Machine-learning estimates, not calculations

| Compound | Theory | Work of separation [J/m²] |
|---|---|---|
| Pnma MoGe2(001) on C2/m CuAl(11-2) | ML-estimated r2SCAN+rVV10 | 3.26 |